Machine-learning estimates, not calculations

ML-estimated r2SCAN+rVV10 gives rhombohedral Bi (0001) deposited on tetragonal Ga2Te5 (101) (remark: this method failed a lab check: work of separation) a work of separation of 0.32 J/m2.

ML-estimated r2SCAN+rVV10 gives Fd-3m MgSc2S4(100) on Ibam SiS2(110) a work of separation of 0.15 J/m2.

ML-estimated r2SCAN+rVV10 predicts that orthorhombic Y3Ge4 (001) deposited on hexagonal CrSb (10-10) has a work of separation of 1.63 J/m2.

ML-estimated r2SCAN+rVV10 gives tetragonal Fe2B (101) deposited on SiO2 (001) (P4_12_12) (remark: this method failed a lab check: work of separation) a work of separation of 1.84 J/m2.